Values estimated by a neural network for materials that may not exist (not simulated directly)

Crystal  Method  Remark  Conduction-band edge of the second layer above that of the first layer [eV]
CdSe1−xTex (x = 0.1875)/Al0.25Ga0.75P0.0625Sb0.9375, (001) orientation, at the in-plane lattice constant of ZnTe  ML-HSE06 + SOC  this method failed a lab check  0.83